ML estimates (not simulated directly).

We ran ML-r2SCAN+rVV10 on Co(0001) in contact with Li2O(111) (antifluorite type) (remark: this method failed a lab check) and found that its work of separation W_sep is 0.66 J m⁻². We ran ML-r2SCAN+rVV10 on Cu(001) in contact with Li2CO3(001) (zabuyelite type) (remark: this method failed a lab check) and found that its work of separation W_sep is 0.42 J m⁻².